Estimates for ideal, clean interfaces

surrogate r2SCAN+rVV10 gives hexagonal PbI₂ (0001) on cubic AlAs (100) an ideal work of separation of 0.29 J m⁻².
surrogate r2SCAN+rVV10 gives hexagonal Pd₂Si (10-10) on tetragonal Nb₅Se₄ (100) an ideal work of separation of 1.07 J m⁻².
surrogate r2SCAN+rVV10 gives C2 Ni5Ge3(110) on Fm-3m Li2O(111) (remark: this method failed a lab check: work of separation) an ideal work of separation of 1.02 J m⁻².